Formula	Method	Remark	Static dielectric constant ε0
amorphous aluminum lanthanum silicon oxide (La/(Al+La+Si) = 0.32, Si/(Al+La+Si) = 0.19)	ML-DFT-r2SCAN	a learned potential made the glass	13
a-SiTaON (21.7 at.% Si, 15.1 at.% Ta, 27.8 at.% O and 35.4 at.% N)	ML-DFT-r2SCAN	a learned potential made the glass	13
amorphous titanium lead niobium oxide (Pb/(Ti+Pb+Nb) = 0.2, Nb/(Ti+Pb+Nb) = 0.12)	ML-DFT-r2SCAN	a learned potential made the glass	31
a-Se-As-Sb (21 at.% As and 20 at.% Sb, balance Se)	ML-DFT-r2SCAN	a learned potential made the glass	18